Estimates, from a fitted model

Columns: ML-estimated fundamental gap [eV]; ML-estimated elastic modulus E [gigapascals]; ML-estimated highest Γ-point phonon frequency [cm^-1]; ML-estimated thermal conductivity k [W/mK]
Ir0.85Rh0.15S1.92 = 0.83 154 455 13.1
K2Hg3Sn2Te8 = 1.02 23.4 202 0.390
Na4Ag9Te3Br3O14 = 2.00 49.1 644 0.85
Na0.05Li0.95I = 5.92 28.2 169 0.86
BaHfS2.11O0.89 = 2.56 122 598 2.03
NaGa(WO4)2 = 4.06 104 958 2.42
Mn0.8Cd0.2Te = 1.84 33.6 195 2.02
OBrN = 2.93 14.1 1548 2.28
KHo2Ag3Te5 = 1.25 46.8 168 0.63
Cs4GeSe4 (No. 218) = 2.41 16.7 273 0.500
Ga1.9Cu0.1Se2.5 = 1.92 56 296 2.14
SnP2Se3S3 = 1.91 31.3 536 1.41
In0.65Ga1.35HgSe4 = 1.82 49.9 264 0.98
Br6Rb2Se = 2.05 19.9 223 0.56
Fe3SnB2S3F11 = 2.67 44.4 1121 1.32
Sb5Se13 = 1.31 28.5 255 0.95